compound  theory  remark  CBM of Al0.3125Ga0.6875As relative to Si0.875Sn0.125 [eV]
Sn0.125Si0.875/Ga0.6875Al0.3125As, coherently strained to (001)-oriented Si0.25Ge0.75  ML-HSE06 + spin-orbit coupling  this method failed a lab check  0.52